Output of a DFT surrogate for materials that may not exist (not simulated directly):

Crystal; Symmetry; Theory; Bulk modulus [GPa]
SnC; No. 164; ML-DFT-PBEsol; 83
CaTi3Ni8; P3m1; ML-DFT-r2SCAN; 164
NaCdAsSe4; No. 82; ML-r²SCAN+rVV10; 21.2
FrCs6Pb4F18; No. 15; ML-DFT-r2SCAN; 30.6